Output of a DFT surrogate for known or invented materials (not calculations)

- Ca5 Cd2 Ni2 Sn12 in C222₁, no. 20: ML-r²SCAN reflectivity for light of wavelength 633 nm 63 %
- YCo2Ga in Pmma: ML-r²SCAN reflectivity for light of wavelength 633 nm 56 %
- Co3 In2 Mg1 in P4/mmm, no. 123: ML-r²SCAN reflectivity for light of wavelength 633 nm 52 %
- Fe1 Pt1 Rh8 Sc15 in Fm-3m, no. 225: ML-r²SCAN reflectivity for light of wavelength 633 nm 53 %
- Li2Zn3Ga in R-3m: ML-r²SCAN reflectivity for light of wavelength 633 nm 70 %
- Ag2 Zn3 Zr1 in P6/mmm, no. 191: ML-r²SCAN reflectivity for light of wavelength 633 nm 57 %
- Ni1 Tc3 in P31m, no. 157: ML-r²SCAN reflectivity for light of wavelength 633 nm 68 %
- Ta3ZnGe2P4 in C2: ML-r²SCAN reflectivity for light of wavelength 633 nm 45 %
- TaNb2N4 in I4/mmm: ML-r²SCAN reflectivity for light of wavelength 633 nm 53 %
- La6 Mn7 in R-3m, no. 166: ML-r²SCAN reflectivity for light of wavelength 633 nm 63 %
- Ca2 Ge1 Zn5 in Cmcm, no. 63: ML-r²SCAN reflectivity for light of wavelength 633 nm 59 %
- Au1 Bi1 In1 Pt1 in P2₁/m, no. 11: ML-r²SCAN reflectivity for light of wavelength 633 nm 67 %
- Y3ZrGaMoC3 in P4/mmm: ML-r²SCAN reflectivity for light of wavelength 633 nm 48 %
- Au2 Co1 Ga3 Pt2 Zn3 in Pmma, no. 51: ML-r²SCAN reflectivity for light of wavelength 633 nm 61 %
- Si2 Sn4 Yb1 in I4cm, no. 108: ML-r²SCAN reflectivity for light of wavelength 633 nm 63 %
- WSi2C2 in I4/mmm: ML-r²SCAN reflectivity for light of wavelength 633 nm 41 %
- La3Pd7Zn4 in C2/m: ML-r²SCAN reflectivity for light of wavelength 633 nm 53 %
- Ni3 Si1 in Pm-3n, no. 223: ML-r²SCAN reflectivity for light of wavelength 633 nm 69 %
- As4 Pt3 Rh3 Ti1 in F-43m, no. 216: ML-r²SCAN reflectivity for light of wavelength 633 nm 52 %
- Se2 Tb1 in P4/nmm, no. 129: ML-r²SCAN reflectivity for light of wavelength 633 nm 50 %
- ordered YGa₀.₅In₁.₅ in Pmm2, no. 25: ML-r²SCAN reflectivity for light of wavelength 633 nm 57 %
- Te2Ag3Al in Pmm2: ML-r²SCAN reflectivity for light of wavelength 633 nm 37 %
- CaPd7Sb2 in I4/mmm: ML-r²SCAN reflectivity for light of wavelength 633 nm 56 %
- Sn1 Te5 Y5 in C2/m, no. 12: ML-r2SCAN+rVV10 reflectivity for light of wavelength 633 nm 30 %
- Al2 Ba2 Mg1 Pd4 Sn1 in R-3m, no. 166: ML-r²SCAN reflectivity for light of wavelength 633 nm 64 %
- Co2 Hf3 in P4₂/mnm, no. 136: ML-r²SCAN reflectivity for light of wavelength 633 nm 57 %
- TiNi4Zn in F-43m: ML-r²SCAN reflectivity for light of wavelength 633 nm 63 %
- Nb2 S8 Se3 Tm5 in C2/m, no. 12: ML-r2SCAN+rVV10 reflectivity for light of wavelength 633 nm 26 %
- Nb4Co6Pd3Pt3 in I4mm: ML-r²SCAN reflectivity for light of wavelength 633 nm 58 %
- K1 Mn1 Si1 Te8 Y5 in C2/m, no. 12: ML-r2SCAN+rVV10 reflectivity for light of wavelength 633 nm 29 %
- Au2 Ir1 Sn1 in P4/mmm, no. 123: ML-r²SCAN reflectivity for light of wavelength 633 nm 52 %
- Ag1 Al5 Ga4 in C2/m, no. 12: ML-r²SCAN reflectivity for light of wavelength 633 nm 89 %